Estimates, from a fitted model

compound | ML-estimated rigidity [GPa]
Cu2Ga0.04Ge0.96Se3: 22.1
K3Ga2Cl9: 5.8
Mg2Ag: 22.6
AlGaMo: 101
MoInP3: 54
Cs7Ho3Pb2C6O24: 21.8
InBe: 34.4
V0.2655Ir0.6195Cr0.112O0.0018: 162